A fitted model's guesses for possibly hypothetical materials:

crystal, symmetry, functional, highest plasma frequency ω_p in any direction [eV]
tetragonal PdNiAuCu, "P4mm, #99", ML-r2SCAN, 5.3